Surrogate-model predictions

P-3m1 CaMg2As2(0001) on Fm-3m Mg2Si(111) was studied in ML-predicted r²SCAN+rVV10, where its work of separation equals 1.59 J/m2.

Within ML-predicted r²SCAN+rVV10, the HfTe3(001) [P21/m]/RhTe(10-10) [P63/mmc] interface is found to have a work of separation of 0.4 J/m2.

Within ML-predicted r²SCAN+rVV10, the NbAs(101) [I41md]/Cu(111) [Fm-3m] interface is found to have a work of separation of 2.62 J/m2.

P63/mcm Y5Ge3(0001) on F-43m InP(111)B was studied in ML-predicted r²SCAN+rVV10 (remark: this method failed a lab check: work of separation), where its work of separation equals 2.36 J/m2.

Within ML-predicted r²SCAN+rVV10, the ZrSiSe(001) [P4/nmm]/LaPb3(110) [Pm-3m] interface is found to have a work of separation of 0.83 J/m2.

Ti(0001) bonded to LaPO4(010) was studied in ML-predicted r²SCAN+rVV10 (remark: this method failed a lab check: a work of adhesion's change between two substrates), where its work of separation equals 1.23 J/m2.

P-3m1 PtSe2(0001) on Cmcm YSi(010) was studied in ML-predicted r²SCAN+rVV10, where its work of separation equals 1.48 J/m2.

Within ML-predicted r²SCAN+rVV10, the TaB2(10-11) [P6/mmm]/MgWO4(010) [P2/c] interface (remark: this method failed a lab check: work of separation) is found to have a work of separation of 0.56 J/m2.